These notes report only estimates from a machine-learned model of what the named methods would give, not calculations or measurements. Some random noise has been added.

If surrogate HSE06 is used for an extra Zr atom between lattice sites held at the PV cluster in germanium, the resulting trapping energy (energy released when the neutral cluster binds one more neutral interstitial) is about 3.21 eV.
For the Ca–Ru complex (Ca_Ge–Ru_Ge) in zinc-blende SiGe (F-43m, ordered alloy), surrogate HSE06 gives the pairing energy (neutral pair from neutral constituents, positive means attraction) as about 0.58 eV.
Estimated E$_{bind}$ for neutral pair from neutral constituents (energy cost of separating the pair) for an indium-for-silicon substitution neighboring the tungsten interstitial in zinc blende SiGe (compositionally ordered alloy) (surrogate HSE06): 1.0 eV.
As for a vacancy decorated with two C on adjacent substitutional sites in diamond-cubic Ge (Fd-3m) after capturing the Al_i defect (remark: all defects neutral), the incremental interstitial binding energy with surrogate HSE06 comes out at 6.1 eV.
The surrogate HSE06 value of the pairing energy (neutral defects, positive means attraction) for a Sb–Se defect pair (Sb(Si)–Se(Si)) in diamond cubic Si is about 1.1 eV.
Checked the surrogate HSE06 association energy (neutral pair from neutral constituents, energy released on pairing) for Y on Si's site next to interstitial Nb in diamond cubic Si (Fd-3m) and got 2.1 eV.
With exchange and correlation described by surrogate HSE06, the total binding energy (fully separated minus clustered, neutral charge states throughout) for the SbS3V complex in Ge (germanium) is about 8.0 eV.
If surrogate HSE06 is used for Cd on Si's site next to Fe on Si's site in diamond cubic Si (Fd-3m), the resulting association energy (positive if bound) for neutral defects is 0.23 eV.
As for the complex formed when a single H interstitial joins the dopant-decorated vacancy SiV in diamond-cubic Ge (Fd-3m) (remark: all defects neutral), the binding energy of the added interstitial with surrogate HSE06 comes out at about 2.49 eV.
Evaluating the pair binding energy for neutral pair from neutral constituents (positive means attraction) for the (Va_Ge + Hf_Ge) complex in α-Ge with surrogate HSE06 gives 2.3 eV.
The binding energy of the complex for neutral pair from neutral constituents (energy cost of separating the pair) for the (Sn_Ge–Nb_Ge) defect complex in diamond-cubic Ge, according to surrogate HSE06, is 0.65 eV.
For silicon-site arsenic complexed with interstitial boron in zincblende SiGe (modeled as an ordered alloy), surrogate HSE06 gives the binding energy Eb for neutral defects (energy cost of separating the pair) as 1.1 eV.
The surrogate HSE06 functional places the interstitial trapping energy for Ta at an interstitial site bound to the vacancy-dopant cluster BeV in diamond cubic silicon (Fd-3m) (remark: all defects neutral) at 3.3 eV.
Surrogate HSE06 predicts the binding energy (positive if they attract) (between neutral defects) for P on Ge's site next to interstitial Zn in diamond-cubic Ge (Fd-3m) to be about 0.70 eV.
Modelling the complex formed by a vanadium substitutional and a Co interstitial in Ge with surrogate HSE06, one finds that the binding energy E_b (positive if bound) for neutral defects is 1.1 eV.
